Predictions of a model fitted to DFT for known or invented materials

- MgF2 (space group Ibam), temp. 300 K: ML-r²SCAN+rVV10 isochoric heat capacity 2.69 MJ/(m³ K)
- CuInSeS (space group Cc), temp. 300 K: ML-r²SCAN isochoric heat capacity 1.70 MJ/(m³ K)
- ZnVO3 (space group P-1), temp. 300 K: ML-r²SCAN+U isochoric heat capacity 2.89 MJ/(m³ K)
- BiZnS2Br (space group C2/m), temp. 300 K: ML-r²SCAN isochoric heat capacity 1.60 MJ/(m³ K)
- Na4CuLiAs2 (space group C2/m), temp. 300 K: ML-r²SCAN isochoric heat capacity 1.86 MJ/(m³ K)
- CaCoP2O7 (space group P21/c), temp. 300 K: ML-r²SCAN+U isochoric heat capacity 2.29 MJ/(m³ K)
- LaGdWO6 (space group Cm), temp. 300 K: ML-r²SCAN isochoric heat capacity 2.38 MJ/(m³ K)
- Ag3NbTeSe3 (space group R3m), temp. 300 K: ML-r²SCAN isochoric heat capacity 1.31 MJ/(m³ K)
- Hf3GeTeSe3S3 (space group R3m), temp. 300 K: ML-r²SCAN+rVV10 isochoric heat capacity 1.56 MJ/(m³ K)
- NaInHg2TeSe3 (space group P31m), temp. 300 K: ML-r²SCAN+rVV10 isochoric heat capacity 1.32 MJ/(m³ K)
- Ca2Bi2O2S3 (space group C2/m), temp. 300 K: ML-r²SCAN+rVV10 isochoric heat capacity 1.75 MJ/(m³ K)
- AuY3O6 (space group P-1), temp. 300 K: ML-r²SCAN isochoric heat capacity 2.44 MJ/(m³ K)
- CoF3 (space group Pnma), temp. 300 K: ML-r²SCAN isochoric heat capacity 2.86 MJ/(m³ K)
- Cr4V2O9 (space group P-3c1), temp. 300 K: ML-r²SCAN+U isochoric heat capacity 3.05 MJ/(m³ K)
- Sm6PdIr2O12 (space group C2/m), temp. 300 K: ML-r²SCAN+U isochoric heat capacity 2.45 MJ/(m³ K)
- ScFe2CoNi2O8 (space group P-1), temp. 300 K: ML-r²SCAN+U isochoric heat capacity 3.03 MJ/(m³ K)
- Sr3Er2Si6Ge5O28 (space group P21/c), temp. 300 K: ML-r²SCAN isochoric heat capacity 2.16 MJ/(m³ K)
- La9NpVW2O12 (space group P2), temp. 300 K: ML-r²SCAN+U isochoric heat capacity 2.10 MJ/(m³ K)
- ScSbO4 (space group P21/c), temp. 300 K: ML-r²SCAN isochoric heat capacity 2.58 MJ/(m³ K)
- Na3VH6 (space group P21/c), temp. 300 K: ML-r²SCAN isochoric heat capacity 2.11 MJ/(m³ K)
- BaSrYTaO6 (space group Pc), temp. 300 K: ML-r²SCAN isochoric heat capacity 2.33 MJ/(m³ K)
- Ca3Se4I2 (space group C2/c), temp. 300 K: ML-r²SCAN+rVV10 isochoric heat capacity 1.32 MJ/(m³ K)
- MgSi8Ag16Hg7S28O4 (space group P-1), temp. 300 K: ML-r²SCAN isochoric heat capacity 1.70 MJ/(m³ K)
- BiAl3Sc4O12 (space group Pm), at 300 K: ML-r²SCAN isochoric heat capacity 2.90 MJ/(m³ K)
- Y2FeCdAs2O2 (space group P-4m2), temp. 300 K: ML-r²SCAN isochoric heat capacity 2.05 MJ/(m³ K)
- SrSi(SO4)3 (space group R3c), at 300 K: ML-r²SCAN isochoric heat capacity 1.92 MJ/(m³ K)
- Sr3Al3SbSi2O14 (space group P321), at 300 K: ML-r²SCAN isochoric heat capacity 2.23 MJ/(m³ K)
- Mg2Yb(BO3)2Cl (space group I4/mmm), at 300 K: ML-r²SCAN isochoric heat capacity 2.36 MJ/(m³ K)
- YPO2S2 (space group P-1), temp. 300 K: ML-r²SCAN+rVV10 isochoric heat capacity 1.83 MJ/(m³ K)
- Li2GaAlSe2O2 (space group C2), at 300 K: ML-r²SCAN isochoric heat capacity 2.06 MJ/(m³ K)
- Sc2In2Fe6Cu2O17 (space group P-1), temp. 300 K: ML-r²SCAN isochoric heat capacity 2.86 MJ/(m³ K)
- Y3Cr6AgGeS16 (space group P63), temp. 300 K: ML-r²SCAN isochoric heat capacity 1.89 MJ/(m³ K)